Neural-network predictions

formula & space group & functional & predicted band gap [eV] \\
\hline
Bi3Mg4Rb & P4/mmm & ML-HSE06 & 0.87 \\
AmNaRb2Cl6 & Fm-3m & ML-HSE06 & 3.01 \\